Neural-network predictions for possibly hypothetical materials (not calculations).

Fm-3m LiCl(100) on Amm2 BaTiO3(010), fit 2 | ML-r²SCAN+rVV10 (remark: this method failed a lab check) | work of separation: 0.69 J/m²